The numbers that follow are not calculations or measurements: all are machine-learned estimates of what the specified method would give. Some random noise has been added.

The value we adopt for the ML-predicted HSE06 neutral binding energy (referenced to the two isolated neutral defects, positive if pairing is favoured) of S at a site normally held by Te adjacent to the Ni_i defect in CdTe is 0.54 eV.
The ML-predicted r2SCAN+rVV10 data give the work of separation (relaxed separated slabs minus the joined interface, per unit area, with the impurity on its preferred side) for Ru(0001) bonded to rutile-type OsO2(110) with 5.0e14 N atoms per square centimetre in between (remark: this method has passed no lab check, and failed one on pairs that react) as 2.5 J/m².
Our ML-predicted r2SCAN estimate of the bulk-to-interface segregation energy for the Mn_i defect at the Sc3Si5/Ge(001) interface (remark: an idealized interface) is -3.3 eV.
The pair dissociation energy (energy needed to split the neutral pair into isolated neutral defects) that ML-predicted HSE06 assigns to the In-on-Si substitution next to Se at a site normally held by Ge in SiGe (F-43m) is about 2.18 eV.
The ML-predicted r2SCAN value of the work of separation (relaxed, with the impurity staying on whichever surface gives the lower energy) for CuPd(110) on Hf-ended SrHfO3(101) (orthorhombic perovskite structure) with 7.5 C atoms per square nanometre between them (remark: not checked against measurements) is 0.5 J/m2.
With the ML-predicted r2SCAN+rVV10 functional, the impurity-modified work of separation for Ta(110)/Fe2P-type Pd2Si(10-11) with an amount of O equivalent to 0.82 ML between film and substrate (remark: this method has passed no lab check, and failed one on pairs that react) works out to 1.2 J/m².
ML-predicted HSE06 | the 1NN complex of one Pt atom in place of a host Si atom with substitutional Hf on the Si site in Si (Fd-3m) | neutral-state binding energy | about 1.4 eV
The value we adopt for the ML-predicted HSE06 binding energy (separated minus paired, all defects neutral) of a pair of adjacent defects in germanium comprising a substitutional Mo atom and one Cu atom in place of a host Ge atom is about 0.3 eV.
Going by ML-predicted r2SCAN+rVV10, the film-substrate work of separation (including relaxation, with the impurity remaining on the surface where it is more stable) for the In(101)/Al-ended V2AlC(0001) (211 MAX structure) interface after the addition of a sheet density of 1.4e15 C atoms per cm² (remark: this method has passed no lab check, and failed one on pairs that react) should be about 0.89 J/m².
Within ML-predicted r2SCAN, the segregation energy (minimum dopant energy over interface sites minus its energy within the semiconductor) for an extra Cl atom between lattice sites sitting between the Hf5Si3 (Mn5Si3 type) film and the Si(111) surface (remark: an idealized interface) comes to -2.9 eV.
The table lists the ML-predicted r2SCAN interface segregation energy (referenced to the dopant inside the semiconductor, negative if the best interface site attracts it) for Zr5Ge3 on Si(001) with a substitutional S atom at the interface (remark: an idealized interface) as -3.0 eV.
The ML-predicted r2SCAN+rVV10 result for the relaxed interfacial work of separation of an overlayer of W(110) on rock salt-type TiC(001) with O at an areal density of 13.1 nm^-2 at the buried interface (remark: this method has passed no lab check, and failed one on pairs that react) is 0.56 J/m².
